ML-r2SCAN+rVV10 predicts that ScB12(100) with an ErAs(100) overlayer has a contact potential of -0.87 eV.

ML-r2SCAN+rVV10 predicts that NdZn(111) with an AuSn(10-10) overlayer has a contact potential of 1.32 eV.

ML-r2SCAN+rVV10 predicts that Ir(100) with a Ta3B2(100) overlayer has a contact potential of -1.64 eV.

ML-r2SCAN+rVV10 predicts that TbHg(110) with a RuAl(110) overlayer has a contact potential of 1.09 eV.

ML-r2SCAN+rVV10 gives LaMg(100) with a Nb3Au(110) overlayer, coincidence cell 2 a contact potential of 1.59 eV.

ML-r2SCAN+rVV10 predicts that TiSi2(010) (Cmcm) with an ErSb(100) overlayer has a contact potential of 0.34 eV.

ML-r2SCAN+rVV10 gives TiH2(101) with a LaBi(100) overlayer, coincidence cell 3 a contact potential of -0.34 eV.

ML-r2SCAN+rVV10 predicts that P63/mmc Ti2AlC(0001) on P63/mmc Er(0001) has a contact potential of 1.35 eV.

ML-r2SCAN+rVV10 predicts that Y2BiO2(001) with an YIr2(100) overlayer has a contact potential of -0.09 eV.

ML-r2SCAN+rVV10 gives ThRh3(110) with a Ti3AlN(111) overlayer a contact potential of 0.42 eV.

ML-r2SCAN+rVV10 gives Hf2Te(100) with an In(101) overlayer a contact potential of 0.02 eV.

ML-r2SCAN+rVV10 gives CrSb(10-10) with a V2C(010) overlayer a contact potential of -1.29 eV.

ML-r2SCAN+rVV10 predicts that NbAs2(10-1) with a V2GaC(0001) overlayer has a contact potential of -0.21 eV.

ML-r2SCAN+rVV10 predicts that AuSn(0001) with a PtSn(10-10) overlayer has a contact potential of -0.07 eV.

ML-r2SCAN+rVV10 gives P42/mnm MoO2(100) on Fm-3m Pd(100) a contact potential of 1.08 eV.

ML-r2SCAN+rVV10 gives RuO2(101) with a PtIn2(111) overlayer a contact potential of -1.15 eV.

ML-r2SCAN+rVV10 gives NbGa3(101) with a tetragonal MoO2(101) overlayer a contact potential of -0.92 eV.

ML-r2SCAN+rVV10 predicts that BaNb7O9(001) with a Nb2GaC(0001) overlayer has a contact potential of 1.76 eV.

ML-r2SCAN+rVV10 gives PdTe(0001) with a TiSe(10-10) overlayer a contact potential of -0.94 eV.

ML-r2SCAN+rVV10 gives V3S(110) with a ZrAl3(001) overlayer a contact potential of 0.64 eV.

ML-r2SCAN+rVV10 gives V(111) with a Nb2C(011) overlayer a contact potential of -0.19 eV.

ML-r2SCAN+rVV10 predicts that I4/mcm TiSb2(112) on R-3m Ti5Al2C3(0001) has a contact potential of -0.28 eV.

ML-r2SCAN+rVV10 gives P213 RhSi(110) on P4/mmm Sr2Nb5O9(001) a contact potential of 2.37 eV.

ML-r2SCAN+rVV10 gives P6422 TaSi2(10-10) on I41md NbAs(101) a contact potential of -0.57 eV.